Estimated by a model fitted to DFT

Im-3m W(110) on I4/mmm TaNi2(001)
functional: surrogate r2SCAN+rVV10
work per unit area to separate the interface into two free surfaces: 5.01 J m-2

film of orthorhombic BiTi8O7 (010) on trigonal Mg3Nb6O11 (10-10)
functional: surrogate r2SCAN+rVV10
remark: this method failed a lab check: work of separation
work per unit area to separate the interface into two free surfaces: 1.77 J m-2